These calculated values have been blurred a little, so none is exact

silicon, As at a site normally held by Si immediately neighbouring an extra C atom between lattice sites
functional: approximate HSE06
ε(0/-1) − E_V: 0.39 eV

CaF2 [Fm-3m], complex of Na at a Ca site and the F vacancy
functional: approximate HSE06
transition level above valence band (+1/0): 0.58 eV

4H-SiC [P63mc], O substituting for C next to Ti substituting for Si
functional: approximate HSE06
transition level above valence band (+1/0): 1.87 eV

zinc-blende InP, O_P substitutional defect paired with the In vacancy at nearest-neighbour distance
functional: approximate HSE06
remark: O_P–v_In(+2) can rearrange into a lower defect; O_P–v_In can rearrange into a lower defect; the host may rearrange around O_P–v_In(+2)
transition level above valence band (+2/0): 0.34 eV

monoclinic HfO2, Si-on-Hf substitution paired with the Ti_Hf substitutional defect at nearest-neighbour distance
functional: approximate HSE06
thermodynamic 0/-1 level above the valence band: 3.65 eV

zinc-blende GaAs [F-43m], complex of Mg at a Ga site and a H interstitial
functional: approximate HSE06
0/-2 ionization level above the VBM: 1.31 eV

monoclinic ZrO2 [P21/c], nearest-neighbor pair of substitutional Ti on the Zr sublattice and La in place of one Zr atom
functional: approximate HSE06
0/-1 thermodynamic level (from VBM): 0.74 eV

β-Si3N4, C_N substitution next to Ge on the Si site
functional: approximate HSE06
+1/0 level, VBM-referenced: 0.99 eV

quartz-type GeO2, Y on Ge's site next to interstitial H
functional: approximate HSE06
remark: the host may rearrange around Y_Ge–H_i(-2); at or just beyond a band edge in HSE06
transition level above valence band (0/-2): 5.81 eV

zinc-blende GaP, single P vacancy directly beside the V_Ga defect
functional: approximate HSE06
transition level above valence band (+2/+1): -0.16 eV

α-quartz SiO2, B in place of one Si atom paired with Hf substituting for Si
functional: approximate HSE06
0/-1 charge-state transition energy above the VBM: 2.13 eV

wurtzite BeO, vacancy of O next to interstitial H
functional: approximate HSE06
-1/-3 ionization level above the VBM: 8.21 eV